The numbers that follow are not calculations or measurements: all are machine-learned estimates of what the specified method would give. Some random noise has been added.

ML-HSE06 predicts the pair binding strength (energy by which the neutral pair lies below its separate neutral constituents) for Ti at a site normally held by Mo as a nearest neighbour of Se substituting for S in bulk 2H-MoS2 to be about 0.0 eV.
Density functional theory with ML-HSE06 puts the pair binding strength (energy by which the neutral pair lies below its separate neutral constituents) for a single Al interstitial immediately neighbouring an interstitial Au atom in rock-salt MgO at about 6.3 eV.
Based on ML-HSE06, the binding energy (neutral pair relative to its separate neutral parts, positive if bound) for a defect pair in In0.5Ga0.5As, with In and Ga in alternate (001) planes (the real alloy is mostly random) with Mo at a site normally held by Ga next to Na on the Ga sublattice is estimated at about 0.8 eV.
Applied to one Au atom in an interstitial position and the Cl_O substitutional defect in adjacent positions in the rutile SnO2 lattice, ML-HSE06 gives the pair binding strength (energy by which the neutral pair lies below its separate neutral constituents) as about 1.05 eV.
